A fitted model's guesses for known or invented materials:

At the ML-r2SCAN+rVV10 level, Tm10H21NO7Sr [P-1] shows a hole mass of 2.3 m_e.